Surrogate-model predictions

Substitutional O on the C site next to K in an interstitial position in 4H-SiC was studied in ML-HSE06 (remark: shallow levels aren't counted), where its (2+/+) charge transition level above the VBM equals 1.42 eV.

Within ML-estimated r2SCAN, Ta interstitial migration in bulk 2H-MoS2 (neutral) is found to have a migration barrier of 1.58 eV.

Within estimated HSE06, B on Ga's site next to a vacancy of O in beta-Ga2O3 (C2/m) is found to have a complex binding energy for (B(Ga)-V(O))[2+] formed from B(Ga)[0] + V(O)[2+] (energy released on pairing) of 1.14 eV.

Within ML-HSE06, Ga on Zr's site next to interstitial Cl in monoclinic ZrO2 (P21/c) (remark: shallow levels aren't counted) is found to have a (0/-) charge transition level above the VBM of 2.63 eV.

Substitutional P on the Al site next to F in an interstitial position in theta-Al2O3 (No. 12) was studied in ML-HSE06 (remark: shallow levels aren't counted), where its (-/3-) charge transition level above the VBM equals 6.34 eV.

Cl on N's site next to Sn on Ga's site in wurtzite GaN (P63mc) was studied in surrogate HSE06, where its complex binding energy for neutral defects (energy released on pairing) equals 0.42 eV.

Substitutional Ca on the Si site next to substitutional N on the O site in α-quartz SiO2 was studied in estimated HSE06 (remark: shallow levels aren't counted), where its (0/-) charge transition level above the VBM equals 3.13 eV.

Ca on Al's site next to Ti on La's site in rhombohedral LaAlO3 (R-3c) was studied in ML-HSE06, where its complex binding energy for (Ca(Al)-Ti(La))[2-] formed from Ca(Al)[-] + Ti(La)[-] (energy released on pairing) equals 0.22 eV.

Substitutional Hf on the Ca site next to substitutional Mn on the Ca site in calcium fluoride (CaF2) (No. 225) was studied in ML-estimated HSE06, where its complex binding energy for (Hf(Ca)-Mn(Ca))[+] formed from Hf(Ca)[2+] + Mn(Ca)[-] (energy released on pairing) equals 1.41 eV.

Within estimated HSE06, substitutional Ba on the Ti site next to substitutional Ga on the Ti site in anatase (TiO2) is found to have a complex binding energy for (Ba(Ti)-Ga(Ti))[-] formed from Ba(Ti)[0] + Ga(Ti)[-] (energy released on pairing) of 0.73 eV.

Substitutional La on the Hf site next to Cu in an interstitial position in hafnium zirconium oxide (HfZrO4) (No. 7) (atomically ordered alloy) was studied in ML-HSE06, where its complex binding energy for (La(Hf)-Cu(i))[+] formed from La(Hf)[-] + Cu(i)[2+] (energy released on pairing) equals 0.44 eV.

Substitutional F on the O site next to Cr in an interstitial position in ferroelectric orthorhombic HfO2 was studied in ML-estimated HSE06, where its complex binding energy for (F(O)-Cr(i))[3+] formed from F(O)[+] + Cr(i)[2+] (energy released on pairing) equals -0.31 eV.

Substitutional Ga on the N site next to substitutional In on the Al site in aluminum nitride (AlN) was studied in ML-HSE06 (remark: shallow levels aren't counted), where its (3+/2+) charge transition level above the VBM equals 1.01 eV.

Substitutional B on the La site next to substitutional Na on the La site in A-type La2O3 was studied in estimated HSE06, where its complex binding energy for (B(La)-Na(La))[+] formed from B(La)[+] + Na(La)[0] (energy released on pairing) equals 0.78 eV.

Substitutional K on the Si site next to a Si antisite on the N site in β-Si3N4 was studied in ML-estimated HSE06, where its complex binding energy for (K(Si)-Si(N))[0] formed from K(Si)[-] + Si(N)[+] (energy released on pairing) equals 4.66 eV.

Within ML-HSE06, Fe on Ge's site next to Mn on Ge's site in α-quartz GeO2 (P3121) is found to have a complex binding energy for (Fe(Ge)-Mn(Ge))[2+] formed from Fe(Ge)[+] + Mn(Ge)[+] (energy released on pairing) of -0.31 eV.